# Approximate values from a learned model for possibly hypothetical materials (not calculations)

At the ML-r2SCAN with HSE06 band edges level, SiGe(001) contacted by TiB2 (remark: this method failed a lab check) shows an electron barrier of 0.6 eV.